Surrogate-model predictions

[estimated r2SCAN+rVV10] Pnma LaYO3(110) on I41/amd CaCrO4(110): work of separation = 1.26 J/m²
[estimated r2SCAN+rVV10] BaNb4O6(100) deposited on ThP(100): work of separation = 2.35 J/m²
[estimated r2SCAN+rVV10] Fm-3m Cu(110) on P3221 SiO2(10-10) (remark: this method failed a lab check: work of separation): work of separation = 2.15 J/m²
[estimated r2SCAN+rVV10] La(111) on ZrSi(111) (FeB structure) (remark: this method has passed no lab check, and failed one on pairs that react): work of separation = 2.35 J/m²
[estimated r2SCAN+rVV10] Pm-3m LaPb3(110) on Fm-3m Pd(110): work of separation = 3.27 J/m²
[estimated r2SCAN+rVV10] Ga(100) deposited on GaSb(111)A (remark: this method failed a lab check: work of separation): work of separation = 1.15 J/m²
[estimated r2SCAN+rVV10] CuZn(110) on trigonal boria-structured B2O3(01−11) (remark: this method failed a lab check: a work of adhesion's change between two substrates): work of separation = 0.28 J/m²
[estimated r2SCAN+rVV10] Ba2OTe(001) deposited on Rb2PtCl6(100): work of separation = 0.27 J/m²